Surrogate-model predictions

* TeZn, complex formed by a substitutional nickel impurity at the zinc site and a substitutional chlorine impurity at the tellurium site: ML-HSE06 (remark: shallow levels aren't counted) (-/0) defect level above the top of the valence band 1.34 eV
* 4H-CSi, complex formed by a substitutional phosphorus impurity at the carbon site and a substitutional beryllium impurity at the carbon site: ML-HSE06 (remark: shallow levels aren't counted) (-/0) defect level above the top of the valence band 1.22 eV
* anatase (O2Ti), complex formed by a substitutional nitrogen impurity at the oxygen site and a substitutional carbon impurity at the titanium site: ML-predicted HSE06 (remark: shallow levels aren't counted) (5+/7+) defect level above the top of the valence band 1.31 eV
* beta-Ga2O3 (space group C2/m), Mo on Ga's site next to Ti on Ga's site: ML-predicted HSE06 (remark: shallow levels aren't counted) (0/+) defect level above the top of the valence band 3.53 eV
* theta-Al2O3 (space group C2/m, no. 12), complex formed by a substitutional iron impurity at the aluminum site and a substitutional carbon impurity at the oxygen site: ML-predicted HSE06 (remark: shallow levels aren't counted) (3-/2-) defect level above the top of the valence band 5.83 eV
* AlAs, complex formed by copper in an interstitial position and a substitutional scandium impurity at the aluminum site: ML-HSE06 (remark: shallow levels aren't counted) (-/+) defect level above the top of the valence band 1.91 eV
* orthorhombic HfO2 (space group Pca21, no. 29), complex formed by vanadium in an interstitial position and a substitutional arsenic impurity at the oxygen site: ML-predicted HSE06 (remark: shallow levels aren't counted) (6+/8+) defect level above the top of the valence band 1.14 eV
* GaN, complex formed by a gallium interstitial and a substitutional fluorine impurity at the nitrogen site: surrogate HSE06 (remark: shallow levels aren't counted) (3+/5+) defect level above the top of the valence band 0.61 eV
* monoclinic HfO4Zr (space group Pc, no. 7), complex formed by fluorine in an interstitial position and a substitutional tantalum impurity at the hafnium site, ordered alloy structure: surrogate HSE06 (remark: shallow levels aren't counted) (2-/-) defect level above the top of the valence band 5.05 eV
* monoclinic O2Zr (space group P21/c, no. 14), complex formed by a substitutional carbon impurity at the zirconium site and a substitutional beryllium impurity at the zirconium site: surrogate HSE06 (remark: shallow levels aren't counted) (0/+) defect level above the top of the valence band 0.92 eV
* InGaZnO4 (space group P2/m), Lu on Ga's site next to a vacancy of Ga, an ordered alloy: estimated HSE06 (remark: shallow levels aren't counted) (2-/0) defect level above the top of the valence band 1.71 eV
* MgO (space group Fm-3m), Ti on Mg's site next to Ti on Mg's site: estimated HSE06 (remark: shallow levels aren't counted) (3+/4+) defect level above the top of the valence band 2.11 eV
* 2H-MoS2, complex formed by a substitutional germanium impurity at the molybdenum site and a substitutional boron impurity at the molybdenum site: ML-predicted HSE06 (remark: shallow levels aren't counted) (2-/-) defect level above the top of the valence band 0.61 eV
* AlN, complex formed by a substitutional zirconium impurity at the aluminum site and a substitutional tin impurity at the aluminum site: ML-predicted HSE06 (remark: shallow levels aren't counted) (0/2+) defect level above the top of the valence band 3.65 eV